Values estimated by a neural network for real and hypothetical materials (not first-principles results):

Al₃Ir₂PdSiTi₂ [Pmmm, orthorhombic] / ML-r2SCAN meta-GGA / interband ε2 at 0.75 eV: 35
Sr3Mg2Pt2 [C2/m] / ML-r2SCAN meta-GGA / interband ε2 at 0.75 eV: 42
Cr₁₀Fe₃Nb₁₃Ni [Imm2, orthorhombic] / ML-r2SCAN meta-GGA / interband ε2 at 0.75 eV: 71
BiCr₂MnS₂ [Immm, orthorhombic] / ML-r2SCAN meta-GGA / interband ε2 at 0.75 eV: 18
FeGa₆Y₂ [Fm3̄m, cubic] / ML-r2SCAN meta-GGA / interband ε2 at 0.75 eV: 30
YMgZn10 [Pmmm] / ML-r2SCAN meta-GGA / interband ε2 at 0.75 eV: 48
NbSnTi [Cmcm, orthorhombic] / ML-r2SCAN meta-GGA / interband ε2 at 0.75 eV: 44
Mg3Ni2PdIn3 [P-62m] / ML-r2SCAN meta-GGA / interband ε2 at 0.75 eV: 55
TiGa2Sn2 [P4/nmm] / ML-r2SCAN meta-GGA / interband ε2 at 0.75 eV: 64
GaPd₂Zr [Pmmm, orthorhombic] / ML-r2SCAN meta-GGA / interband ε2 at 0.75 eV: 42
Ho2Zr3AlCu2Pt [P-42m] / ML-r2SCAN meta-GGA / interband ε2 at 0.75 eV: 50
GaP₃Pd₄Sr₂ [P4̄m2, tetragonal] / ML-r2SCAN meta-GGA / interband ε2 at 0.75 eV: 35
AgGa₂LaZn₄ [P4/mmm, tetragonal] / ML-r2SCAN meta-GGA / interband ε2 at 0.75 eV: 45
LaIr2InP [P4/nmm] / ML-r2SCAN meta-GGA / interband ε2 at 0.75 eV: 28
Sc2AuAl [P4/mmm] / ML-r2SCAN meta-GGA / interband ε2 at 0.75 eV: 25
Cu₅S₃Te [Pnma, orthorhombic] / ML-r2SCAN meta-GGA / interband ε2 at 0.75 eV: 19
Cu₃Sb [Pmmn, orthorhombic] / ML-r2SCAN meta-GGA / interband ε2 at 0.75 eV: 43
Co₂GeNi [Fm3̄m, cubic] / ML-r2SCAN meta-GGA / interband ε2 at 0.75 eV: 17
In14AgPd46Pt7 [P4mm] / ML-r2SCAN meta-GGA / interband ε2 at 0.75 eV: 64
Ca₄GaPd₁₂Si₂Sn₆V [Amm2, orthorhombic] / ML-r2SCAN meta-GGA / interband ε2 at 0.75 eV: 46
AlHf₂Pd₈ [Immm, orthorhombic] / ML-r2SCAN meta-GGA / interband ε2 at 0.75 eV: 35
Al₂Cr₄Mn₂Pd₅ [R3̄m, rhombohedral] / ML-r2SCAN meta-GGA / interband ε2 at 0.75 eV: 37
CaMgFeAl2 [I-4m2] / ML-r2SCAN meta-GGA / interband ε2 at 0.75 eV: 41
Bi₂CrMgO [P4/mmm, tetragonal] / ML-r2SCAN meta-GGA / interband ε2 at 0.75 eV: 20